These calculated values have been blurred a little, so none is exact

silicon, nearest-neighbor pair of a B_Si substitution and gold on the silicon site by approximate HSE06 => binding energy (positive if they attract) (between neutral defects) 0.18 eV